Rough figures, taken from calculations and perturbed at random.

This section concerns a complex of a substitutional silicon impurity at the boron site and a nitrogen-site vacancy in h-boron nitride (remark: Si_B–v_N(0) has rearranged away from the named sites), whose ε(0/+1) − E<sub>v</sub> in approximate HSE06 hybrid DFT is about 2.23 eV.
Evaluating the ε(-4/-2) − E<sub>v</sub> for a vacancy of Sn next to a vacancy of Sn in alpha-SnO (P4/nmm) (remark: the host may rearrange around v_Sn–v_Sn(-2); v_Sn–v_Sn(-4) may not be converged) with approximate r2SCAN meta-GGA gives about 0.23 eV.
For W on Hf's site next to interstitial H in HfZrO4 (Pc, an ordered alloy), the ε(0/+1) − E<sub>v</sub> expected from approximate PBE0 is about 4.14 eV.
Method: approximate HSE06 hybrid DFT; property: ε(-2/-1) − E<sub>v</sub>; structure: Be on B's site next to a vacancy of B in cubic BAs (F-43m); value: about 1.13 eV.
In the case of Hf on Zr's site next to N on O's site in monoclinic ZrO2 (P21/c), the ε(-1/+2) − E<sub>v</sub> from approximate r2SCAN meta-GGA is about 1.14 eV.
[approximate HSE06 hybrid DFT] The ε(-2/-1) − E<sub>v</sub> for a complex of a substitutional boron impurity at the beryllium site and a substitutional fluorine impurity at the oxygen site in wurtzite beryllium oxide (P6<sub>3</sub>mc) (remark: B_Be–F_O can rearrange into a lower defect) is about 8.29 eV.
